These calculated values have been blurred a little, so none is exact

- HfO2 (Pca21), F on O's site next to N on O's site: approximate HSE06 (0/2-) level relative to the valence band maximum 5.78 eV
- magnesium oxide, (H<sub>i</sub> + N<sub>O</sub>) complex: approximate HSE06 (+/0) level relative to the valence band maximum 0.24 eV
- HZO (#7), W<sub>Hf</sub> center, ordered alloy phase: approximate HSE06 (+/0) level relative to the valence band maximum 3.27 eV
- sinoite (disilicon dinitride oxide), (H<sub>i</sub> + B<sub>Si</sub>) complex: approximate HSE06 (+/0) level relative to the valence band maximum 0.2 eV
- silicon, (Zn<sub>Si</sub> + Sn<sub>Si</sub>) complex: approximate HSE06 (remark: at or just beyond a band edge in HSE06) (+/0) level relative to the valence band maximum 0.09 eV
- zinc selenide, (H<sub>i</sub> + Cl<sub>Se</sub>) complex: approximate HSE06 (remark: Cl_Se–H_i(+2) is lower with its parts further apart) (2+/0) level relative to the valence band maximum 0.99 eV
- beta-Si3N4 (P63/m), C on N's site next to Si on N's site: approximate HSE06 (0/2-) level relative to the valence band maximum 4.63 eV
- 4H-silicon carbide, (Vac<sub>Si</sub> + Ti<sub>Si</sub>) complex: approximate HSE06 (remark: Ti_Si–v_Si(0) can rearrange into a lower defect; Ti_Si–v_Si(-1) can rearrange into a lower defect; Ti_Si–v_Si can rearrange into a lower defect) (0/-) level relative to the valence band maximum 1.22 eV
- zinc-blende GaAs (F-43m), O on As's site next to Te on As's site: approximate HSE06 (remark: the host may rearrange around O_As–Te_As(0)) (2+/0) level relative to the valence band maximum 0.02 eV
- cubic BAs (F-43m), Si on B's site next to a vacancy of B: approximate HSE06 (-/2-) level relative to the valence band maximum 1.05 eV
- diamond (carbon), (Ge<sub>C</sub> + B<sub>C</sub>) complex: approximate HSE06 (+/0) level relative to the valence band maximum 0.72 eV
- gallium nitride, (Vac<sub>Ga</sub> + In<sub>Ga</sub>) complex: approximate HSE06 (remark: In_Ga–v_Ga can rearrange into a lower defect) (-/2-) level relative to the valence band maximum 2.01 eV
- c-indium oxide, (F<sub>i</sub> + Mg<sub>In</sub>) complex: approximate HSE06 (remark: Mg_In–F_i can rearrange into a lower defect) (-/2-) level relative to the valence band maximum 1.99 eV
- α-quartz silica (#154), (S<sub>O</sub> + Mg<sub>Si</sub>) complex: approximate HSE06 (-/2-) level relative to the valence band maximum 4.66 eV
- wurtzite BeO (P63mc), F on O's site next to Li on Be's site: approximate HSE06 (+/0) level relative to the valence band maximum -0.05 eV
- aluminum nitride, (Li<sub>Al</sub> + Li<sub>Al</sub>) complex: approximate HSE06 (remark: Li_Al–Li_Al(-4) may not be converged; Li_Al–Li_Al can rearrange into a lower defect) (3-/4-) level relative to the valence band maximum 3.69 eV
- β-gallium oxide (#12), (Vac<sub>Ga</sub> + Si<sub>Ga</sub>) complex: approximate HSE06 (remark: Si_Ga–v_Ga(+2) can rearrange into a lower defect; the host may rearrange around Si_Ga–v_Ga(+2); the host may rearrange around Si_Ga–v_Ga(+1); Si_Ga–v_Ga can rearrange into a lower defect) (2+/+) level relative to the valence band maximum 0.58 eV
- hexagonal lanthanum oxide, (Y<sub>La</sub> + Hf<sub>La</sub>) complex: approximate HSE06 (+/0) level relative to the valence band maximum 4.76 eV